Approximate values: calculated results with some random noise added.

The predicted complex binding energy (positive if bound) for C_Si^0 + N_Si^0 ⇌ (C_Si–N_Si)^0 for a substitutional C atom complexed with a substitutional N atom in diamond cubic silicon, using approximate HSE06, is 0.3 eV.
The table lists the approximate HSE06 (2+/1+) level's depth below the conduction band minimum for S on Ge's site next to Si on Ge's site in diamond-cubic Ge (Fd-3m) as 0.1 eV.
As for a vacancy of O next to a vacancy of O in bixbyite In2O3 (Ia-3), the lowest total energy found for defects 4.5 Å apart minus that of the nearest pair in the +4 charge state with approximate r2SCAN comes out at about 0.00 eV.
For reference, the approximate HSE06 (0/1-) level's depth below the conduction band minimum for a B-for-Ga substitution complexed with a Fe-for-Ga substitution in wurtzite gallium nitride (P6_3mc) is 0.32 eV.
Going by approximate r2SCAN, the complex binding energy (positive if bound) for Zr_Sc^1- + H_i^1- ⇌ (Zr_Sc–H_i)^2- for a Zr-for-Sc substitution complexed with a H interstitial defect in bixbyite scandium oxide should be about -0.28 eV.
[approximate HSE06 with spin–orbit coupling] The CBM of GaAs0.0625Sb0.9375 relative to InAs for the InAs/GaAs1−xSbx (x = 0.9375) heterojunction grown on GaAs0.0625Sb0.9375(001) is about 0.46 eV.
